ML-r2SCAN+rVV10 with HSE06 band edges gives the Tl (0001)–orthorhombic perovskite-type SrSnO₃ (001) interface an electron barrier height of 0.3 eV.
ML-r2SCAN+rVV10 with HSE06 band edges gives the Tl (0001)–Li-ended γ-LiAlO2-type LiAlO₂ (101) interface an electron barrier height of 2.6 eV.
ML-r2SCAN+rVV10 with HSE06 band edges predicts that the Nb (110)–wolframite-type ZnWO₄ (010) interface has an electron barrier height of 0.4 eV.
ML-r2SCAN+rVV10 with HSE06 band edges predicts that Pt(111) on GeO2(0001) (quartz structure) has an electron barrier height of 1.2 eV.
ML-r2SCAN+rVV10 with HSE06 band edges predicts that the Sc (0001)–ZrO₂ (1̄11) (baddeleyite type) interface has an electron barrier height of 0.9 eV.
ML-r2SCAN+rVV10 with HSE06 band edges predicts that the Be (0001)–SiO₂ (100) (rutile type) interface has an electron barrier height of 3.4 eV.
ML-r2SCAN+rVV10 with HSE06 band edges predicts that the Pt (111)–orthorhombic perovskite-type CaTiO₃ (100) interface has an electron barrier height of 0.7 eV.
ML-r2SCAN+rVV10 with HSE06 band edges gives the Nb (110)–paratellurite-type TeO₂ (101) interface an electron barrier height of 1.7 eV.